Estimated by a model fitted to DFT

{"compound": "TiO2(110) (rutile type)–Zr(0001) interface", "method": "ML-estimated r2SCAN+rVV10", "remark": "this method failed a lab check: a work of adhesion's change between two substrates", "work of separation W_sep [J/m²]": 3.33}
{"compound": "Ba2PbO4(112) with an AlB2-type YSi2(11-20) overlayer", "method": "ML-estimated r2SCAN+rVV10", "remark": "this method failed a lab check: work of separation", "work of separation W_sep [J/m²]": 2.42}
{"compound": "Rb2Se(110) with a TaNi2(001) overlayer", "method": "ML-estimated r2SCAN+rVV10", "remark": "this method failed a lab check: work of separation", "work of separation W_sep [J/m²]": 1.04}
{"compound": "RbLuSe2(10-14) with a ScNbO4(110) overlayer", "method": "ML-estimated r2SCAN+rVV10", "work of separation W_sep [J/m²]": 0.64}
{"compound": "cubic ZrO2(111) with a SrSb2O6(11-20) overlayer", "method": "ML-estimated r2SCAN+rVV10", "work of separation W_sep [J/m²]": 1.92}
{"compound": "P6/mmm CoSn(0001) on Fddd RuAl2(001)", "method": "ML-estimated r2SCAN+rVV10", "remark": "this method failed a lab check: work of separation", "work of separation W_sep [J/m²]": 4.13}
{"compound": "matlockite-type BiOCl(001)–La(001) interface", "method": "ML-estimated r2SCAN+rVV10", "remark": "this method failed a lab check: a work of adhesion's change between two substrates", "work of separation W_sep [J/m²]": 1}
{"compound": "AgCuS(001) with a Co2FeAl(111) overlayer", "method": "ML-estimated r2SCAN+rVV10", "remark": "this method failed a lab check: work of separation", "work of separation W_sep [J/m²]": 2.91}
{"compound": "TiSi2(001) (C54 type)–Mg(0001) interface", "method": "ML-estimated r2SCAN+rVV10", "remark": "this method has passed no lab check, and failed one on pairs that react", "work of separation W_sep [J/m²]": 1.69}
{"compound": "Tm2O2S(0001) with a NbRh3(100) overlayer", "method": "ML-estimated r2SCAN+rVV10", "remark": "this method failed a lab check: work of separation", "work of separation W_sep [J/m²]": 2.39}
{"compound": "P4/mmm CoPt(100) on C2/m Al2O3(100)", "method": "ML-estimated r2SCAN+rVV10", "remark": "this method failed a lab check: work of separation", "work of separation W_sep [J/m²]": 0.79}
{"compound": "rhenium diboride-type ReB2(11−20)–Zn(0001) interface", "method": "ML-estimated r2SCAN+rVV10", "remark": "this method has passed no lab check, and failed one on pairs that react", "work of separation W_sep [J/m²]": 2.83}